Estimated by a model fitted to DFT

Task: estimate the ML-estimated r2SCAN+rVV10 result for orthorhombic BaTiO3(100) covered by rhombohedral B13C2(0001) (remark: this method failed a lab check: work of separation).
Answer: work of separation 2.6 J/m²

Q: What does ML-estimated r2SCAN+rVV10 give for Mo(110)/PbWO4(101) (remark: this method failed a lab check: a work of adhesion's change between two substrates)?
A: The work of separation is 0.8 J/m².